compound; space group; method; bulk modulus K [GPa]
BeGeTe2; Fd-3m; ML-r2SCAN+rVV10; 58
NbNiOs; P6_3/mmc; ML-r2SCAN+rVV10; 288
Hf2InB3; P-3m1; ML-r2SCAN; 154
Ba3NaMg4; P4/mmm; ML-r2SCAN; 16.3
Zr10Fe3Rh; P6_3/m; ML-r2SCAN; 102
LiVN(AsN4); P-1; ML-r2SCAN+U; 48.6
Ba4SiNiIrOs; P-6m2; ML-r2SCAN; 25.6
SrTi3O4; Ama2; ML-r2SCAN+U; 156
AlFeGe2O7; P-1; ML-r2SCAN+U; 200
KTlOS; I2_12_12_1; ML-r2SCAN; 29.3
Zn2V2O7; C2/m; ML-r2SCAN+U; 117
CuPdH3; I2_12_12_1; ML-PBEsol; 116
BaMgGa4Bi4O14; P6_3/m; ML-r2SCAN; 75
Ca3Y6Sc3In4Pd; R-3m; ML-r2SCAN; 50.0
Sn4SiTe6; Cc; ML-r2SCAN+rVV10; 18.5
LiCu2As2PtSe6; Pmmm; ML-r2SCAN+rVV10; 64
Pr3AlN; Pm-3m; ML-r2SCAN+rVV10; 80
LaPaO4; I4_1/amd; ML-r2SCAN; 191
NiAg3; P6_3/mmc; ML-r2SCAN; 122
BaFeCu4; P-6m2; ML-r2SCAN; 77
BiMoO4Cl; C2/m; ML-r2SCAN; 42.4
BaCdGaF7; C2/c; ML-PBEsol; 62
Pt6SnBi; I4mm; ML-r2SCAN; 175
NaY7Hf2N10; R3m; ML-LDA; 170